Machine-learning estimates, not calculations

| Formula | Case | Theory | Binding energy for E_F pinned at the conduction band's bottom [eV] |
|---|---|---|---|
| wurtzite GaN | nearest-neighbor pair of nickel in place of one gallium atom and arsenic at a gallium site | ML-HSE06 | 0.26 |